H$_6$C$_6$S$_2$N$_3$ (Pnnm, No. 58), migration of the sulfur vacancy, ion charge: -2, path: the easiest by ML-r2SCAN+rVV10 on a learned potential's paths => barrier height for migration 0.9 eV
SnGeSi$_4$ (P2/m, No. 10), migration of the silicon vacancy, ion charge: 3, path: the easiest by ML-r2SCAN on a learned potential's paths => barrier height for migration 0.4 eV
Sr$_2$PtP$_2$ (Immm, No. 71), migration of the platinum vacancy, path: the easiest by ML-r2SCAN on a learned potential's paths => barrier height for migration 2.0 eV
Bi2S3 (Pnma), S migration by the vacancy mechanism, charge: -2, path: the easiest by ML-r2SCAN+rVV10 on a learned potential's paths => barrier height for migration 0.6 eV
MgSe (F$\bar{4}$3m, No. 216), magnesium interstitial migration, ion charge: 2, path: the easiest by ML-HSE06 on a learned potential's paths => barrier height for migration 0.9 eV
EuAg2P2 (P63/mmc), Ag migration by the interstitial mechanism, path: the easiest by ML-r2SCAN+rVV10 on a learned potential's paths => barrier height for migration 0.2 eV
Ag$_2$Cr$_2$SnS$_6$ (C2/m, No. 12), chromium interstitial migration, ion charge: 1, path: the easiest by ML-HSE06 on a learned potential's paths => barrier height for migration 1.2 eV
SrMgTaN$_3$ (Cmcm, No. 63), migration of the nitrogen vacancy, ion charge: -3, path: the easiest by ML-HSE06 on a learned potential's paths => barrier height for migration 1.5 eV